Neural-network predictions for real and hypothetical materials (not simulated directly)

[ML-r²SCAN] ordered Ba₀.₅Ca₀.₅Ga₂ (Immm, #71): mean atomic volume = 26 A^3/atom
[ML-r²SCAN] Ni₈SeSn₈Ta₅ (Pnnn, #48): mean atomic volume = 18 A^3/atom
[ML-r2SCAN+U] GeO₈Ti₅ (P1, #1): mean atomic volume = 12 A^3/atom
[ML-r²SCAN] AsMoRb (P6₃/m, #176): mean atomic volume = 31 A^3/atom
[ML-r²SCAN] Al₂V₁₃ (P1̄, #2): mean atomic volume = 14 A^3/atom
[ML-r²SCAN] Ca₄MgO₁₀Sr₅ (R3m, #160): mean atomic volume = 15 A^3/atom
[ML-r²SCAN] B₆NbTiY (P6₃/mmc, #194): mean atomic volume = 9.8 A^3/atom
[ML-r²SCAN] Se₈Ti₇V (Imm2, #44): mean atomic volume = 18 A^3/atom